Values estimated by a neural network for real and hypothetical materials (not first-principles results).

Task: estimate the ML-DFT (r2SCAN) result for Cu4AgSi in Cmc21.
Answer: imaginary part of the dielectric constant at a wavelength of 633 nm 17.1

Q: What does ML-DFT (r2SCAN) give for Cu21Si4Ni3 in I4/mmm, #139?
A: The imaginary part of the dielectric constant at a wavelength of 633 nm is 12.4.

Q: What does ML-DFT (r2SCAN) give for Sr3Ca3V4Ag6Au8 in P2/m, #10?
A: The imaginary part of the dielectric constant at a wavelength of 633 nm is 15.7.

Task: estimate the ML-DFT (r2SCAN) result for Sb2Rh3NiIn2 in Immm, #71.
Answer: imaginary part of the dielectric constant at a wavelength of 633 nm 16.0

Task: estimate the ML-DFT (r2SCAN) result for V5Cr4Al in P4/mmm, #123.
Answer: imaginary part of the dielectric constant at a wavelength of 633 nm 23.3

Task: estimate the ML-DFT (r2SCAN) result for NiAu5B4 in C2/m.
Answer: imaginary part of the dielectric constant at a wavelength of 633 nm 16.9

Q: What does ML-DFT (r2SCAN) give for Cu5WO6 in P-6m2, #187?
A: The imaginary part of the dielectric constant at a wavelength of 633 nm is 3.5.

Q: What does ML-DFT (r2SCAN) give for NiRh4ZnGa2 in P4/mmm, #123?
A: The imaginary part of the dielectric constant at a wavelength of 633 nm is 25.5.

Q: What does ML-DFT (r2SCAN) give for LaPtSi3 in I4mm?
A: The imaginary part of the dielectric constant at a wavelength of 633 nm is 23.7.

Task: estimate the ML-DFT (r2SCAN) result for CaCuAl11 in C2/m, #12.
Answer: imaginary part of the dielectric constant at a wavelength of 633 nm 29.7

Task: estimate the ML-DFT (r2SCAN) result for Ti6FeRu5 in Immm, #71.
Answer: imaginary part of the dielectric constant at a wavelength of 633 nm 38.0

Task: estimate the ML-DFT (r2SCAN) result for MgPd5 in R32, #155.
Answer: imaginary part of the dielectric constant at a wavelength of 633 nm 18.6